Values estimated by a neural network for known or invented materials (not first-principles results)

ML-r2SCAN meta-GGA run on AuMn2Ge (Pmmn, No. 59), (001) facet finished: WF = 4.48 eV
ML-r2SCAN meta-GGA run on Co2ReGe2 (Pmma, No. 51), (001) facet finished: WF = 4.79 eV
ML-r2SCAN meta-GGA run on SeTa5C3 (C2/m, No. 12), (010) facet finished: WF = 3.63 eV
ML-r2SCAN meta-GGA run on Pd6AgAu5 (P2/m), (10-1) surface finished: WF = 5.15 eV
ML-r2SCAN meta-GGA run on LaVAs3 (Pbcm, No. 57), (010) facet finished: WF = 4.23 eV
ML-r2SCAN+rVV10 run on Cs3Na5Bi2 (P-3m1), (0001) surface finished: WF = 1.88 eV
ML-r2SCAN meta-GGA run on TiV3Ni12 (P4/mmm), (110) surface finished: WF = 4.51 eV
ML-r2SCAN meta-GGA run on La5Rh4 (Pnma), (101) surface finished: WF = 2.66 eV